# Machine-learning estimates for materials that may not exist

We ran ML-r²SCAN on Y3Sc6Ge2 [Immm] and found that its longitudinal sound speed is 5.20 km/s.
When Ga2Sc2YSr [#164] is calculated with ML-r²SCAN, the longitudinal sound speed is 4.66 km/s.